| Formula | Space group | Method | Remark | Maximum zone-center phonon frequency (no LO-TO splitting) [1/cm] |
|---|---|---|---|---|
| Sr2Ti4O9F2 | C2/m | ML-r2SCAN meta-GGA | without LO-TO splitting | 875 |